Estimates, from a fitted model

Table. ML-estimated bulk modulus B [gigapascals].
AgAsF6 (R-3), 15
B2Te3, 23
SmAg₂O₄, 130
LaCeI$_{4}$, 23
Nb$_{5}$O$_{6}$, 240
CeIn4, 59
TiCu$_{2}$, 130
SeS$_{3}$, 11
Cr0.0445Al0.8455B2, 180
Cd$_{0.23}$Zn$_{0.77}$Te, 47
BeCr2Se4, 77
Sc$_{2}$NiF$_{8}$, 77
Ca2PtSiO6, 180
CoPH$_{4}$CS$_{4}$ (P2$_{1}$/c), 16
Ir$_{0.7}$Co$_{0.3}$O$_{2}$, 260
Mg(GaF4)2, 52
Ba$_{5}$Cu$_{4}$O$_{15}$Pb$_{3}$, 100
Ir$_{2}$AlC, 270
YbIn$_{2}$Sb$_{2}$P, 54
CrSeBr, 19
SiNi$_{2}$Hg$_{9}$As$_{6}$O$_{28}$, 90
ErFe₄Sb₁₂, 90
Yb$_{0.83}$Fe$_{0.17}$HO$_{2}$, 100
CaHgO2, 72
YbVS$_{4}$, 55
Li$_{4}$MoF$_{8}$, 51
AlBr$_{5}$O$_{14}$, 25
NaCd$_{3}$In$_{6}$FeS$_{14}$, 68
GdS0.95Se0.05, 100
SrMg$_{2}$SeC$_{2}$O$_{10}$, 72
GaPbBrO$_{2}$, 46
EuB0.48Pd2.94Pt0.06, 130